Estimated by a model fitted to DFT

formula, functional, remark, work of separation [J m⁻²]
Sc₅Ge₃ (0001) on dicobalt boride (101), surrogate r2SCAN+rVV10, -, 3.39
lithium fluoride (100) on magnesium hydride (110), surrogate r2SCAN+rVV10, -, 0.55
YAg (110) on Ru₂Si (010), surrogate r2SCAN+rVV10, -, 3.36
YMg (100) on V₃Sb (100), surrogate r2SCAN+rVV10, -, 2.72
palladium (100) on V₃B₂ (201), surrogate r2SCAN+rVV10, -, 4.79
Pm-3m TiRu(100) on P42/mnm MgSb2O6(001), surrogate r2SCAN+rVV10, this method failed a lab check: work of separation, 5.45
Im-3m Cr(110) on R-3 ZnPtF6(12-32), surrogate r2SCAN+rVV10, this method failed a lab check: work of separation, 4.8
Pnma BiCuS2(001) on I41/amd BaCu2O2(001), surrogate r2SCAN+rVV10, -, 0.86
Y₃TaO₇ (110) on RbHoS₂ (101̄4), surrogate r2SCAN+rVV10, -, 0.85
silver phosphate (100) on strontium hafnate (010), surrogate r2SCAN+rVV10, -, 1.78
TiRe (110) on lanthanum hafnate (110), surrogate r2SCAN+rVV10, this method failed a lab check: work of separation, 1.31
P-3m1 SnS2(0001) on Pm-3m CsBr(100), surrogate r2SCAN+rVV10, -, 0.16
BaPd (111) on titanium monoboride (001), surrogate r2SCAN+rVV10, -, 2.28
molybdenum (111) on niobium (110), surrogate r2SCAN+rVV10, -, 4.47
cobalt (0001)–antifluorite-structured sodium oxide (111) interface, surrogate r2SCAN+rVV10, this method failed a lab check: a work of adhesion's change between two substrates, 0.63
Sr₃SnO (110) on Nb₂AlC (0001), surrogate r2SCAN+rVV10, -, 1.44